Output of a DFT surrogate for real and hypothetical materials (not first-principles results)

Q: What does ML-r2SCAN give for ordered In0.25Al0.75 (space group P4/mmm)?
A: The reflectivity for light of wavelength 550 nm is 91.5 %.

Q: What does ML-r2SCAN give for Cr2Pd2Au (space group I4mm)?
A: The reflectivity for light of wavelength 550 nm is 53.0 %.

Q: What does ML-r2SCAN give for the holmium molybdenum boride HoMo3B7 (space group Pnma)?
A: The reflectivity for light of wavelength 550 nm is 51.1 %.

Task: estimate the ML-r2SCAN+rVV10 result for the barium zirconium telluride BaZr6Te5 (space group C2/m).
Answer: reflectivity for light of wavelength 550 nm 40.4 %

Q: What does ML-r2SCAN give for the Dy-Zn-In compound Dy3Zn2In9 (space group P-3)?
A: The reflectivity for light of wavelength 550 nm is 66.0 %.

Task: estimate the ML-r2SCAN result for the Ca-Y-Ba compound CaYBa2 (space group P4/mmm).
Answer: reflectivity for light of wavelength 550 nm 55.2 %

Q: What does ML-r2SCAN give for Hf6Ti4In2Si5Au3 (space group P-31c)?
A: The reflectivity for light of wavelength 550 nm is 50.1 %.

Q: What does ML-r2SCAN give for the Sc-Ni-Pt compound ScNi3Pt2 (space group P63/mmc)?
A: The reflectivity for light of wavelength 550 nm is 58.5 %.

Task: estimate the ML-r2SCAN result for the Ba-Pt-Zn-Ga compound Ba2Pt4Zn3Ga (space group P-4m2).
Answer: reflectivity for light of wavelength 550 nm 55.5 %

Q: What does ML-r2SCAN give for the Sc-Pd-In compound Sc4PdIn3 (space group P4/mmm)?
A: The reflectivity for light of wavelength 550 nm is 47.5 %.

Task: estimate the ML-r2SCAN result for the Ca-Ni-Hg compound Ca3Ni4Hg8 (space group Fm-3m).
Answer: reflectivity for light of wavelength 550 nm 57.4 %

Q: What does ML-r2SCAN give for the Ba-Ac-Ag-Rh compound Ba4Ac6Ag3Rh5 (space group Pmm2)?
A: The reflectivity for light of wavelength 550 nm is 48.8 %.

Q: What does ML-r2SCAN+rVV10 give for Y8AsTe3S3 (space group R-3m)?
A: The reflectivity for light of wavelength 550 nm is 37.8 %.

Q: What does ML-r2SCAN give for Na3La4YSc3Se10 (space group R-3m)?
A: The reflectivity for light of wavelength 550 nm is 11.4 %.

Q: What does ML-r2SCAN give for Mg5ZrNi6 (space group Cmmm)?
A: The reflectivity for light of wavelength 550 nm is 53.6 %.

Q: What does ML-r2SCAN give for the Np-Pd-Al compound NpPd5Al2 (space group I4/mmm)?
A: The reflectivity for light of wavelength 550 nm is 49.1 %.

Task: estimate the ML-r2SCAN result for LaRu2B2C (space group I4/mmm).
Answer: reflectivity for light of wavelength 550 nm 52.6 %

Task: estimate the ML-r2SCAN result for Sc3Ag2 (space group C2).
Answer: reflectivity for light of wavelength 550 nm 48.5 %

Q: What does ML-r2SCAN give for the yttrium manganese telluride Y4Mn2Te (space group I-42d)?
A: The reflectivity for light of wavelength 550 nm is 46.1 %.

Q: What does ML-r2SCAN give for the Ti-Cu-Ir-Pd compound TiCu4Ir4Pd6 (space group R3m)?
A: The reflectivity for light of wavelength 550 nm is 66.3 %.

Q: What does ML-r2SCAN give for the gold ruthenium carbide Au3RuC4 (space group P-3)?
A: The reflectivity for light of wavelength 550 nm is 46.2 %.

Q: What does ML-r2SCAN give for the Sc-Pt-Zn-Al compound Sc4PtZn2Al (space group P63/mmc)?
A: The reflectivity for light of wavelength 550 nm is 49.1 %.

Q: What does ML-r2SCAN give for the vanadium ruthenium gallium boride V2Ru5GaB2 (space group P4/mbm)?
A: The reflectivity for light of wavelength 550 nm is 59.1 %.

Q: What does ML-r2SCAN give for the Sc-Rh-Al compound ScRh4Al3 (space group R-3m)?
A: The reflectivity for light of wavelength 550 nm is 46.4 %.

Task: estimate the ML-r2SCAN result for Sc4AlGa3 (space group Pm).
Answer: reflectivity for light of wavelength 550 nm 44.6 %

Q: What does ML-r2SCAN give for the scandium molybdenum boride ScMo2B6 (space group R-3m)?
A: The reflectivity for light of wavelength 550 nm is 51.8 %.

Q: What does ML-r2SCAN give for the V-Ir-Al compound VIr3Al2 (space group P4/mmm)?
A: The reflectivity for light of wavelength 550 nm is 52.0 %.

Task: estimate the ML-r2SCAN result for Sc2CuCo3 (space group Pmm2).
Answer: reflectivity for light of wavelength 550 nm 56.6 %

Q: What does ML-r2SCAN+rVV10 give for the barium ruthenium boride Ba2RuB (space group R3m)?
A: The reflectivity for light of wavelength 550 nm is 42.7 %.

Task: estimate the ML-r2SCAN result for the Ti-Cu-Al compound Ti4CuAl (space group P4/mmm).
Answer: reflectivity for light of wavelength 550 nm 58.8 %

Task: estimate the ML-r2SCAN result for the Nb-In-Au compound Nb2In2Au (space group P-3m1).
Answer: reflectivity for light of wavelength 550 nm 51.9 %

Task: estimate the ML-r2SCAN result for the Ca-Ag-Co compound Ca2AgCo3 (space group Fmmm).
Answer: reflectivity for light of wavelength 550 nm 51.7 %